Machine-learning estimates, not calculations

{"formula": "R-3m Bi2Se3(0001) on Pnma SnS(100)", "xc": "ML-estimated r2SCAN+rVV10", "work of separation [J/m²]": 0.3}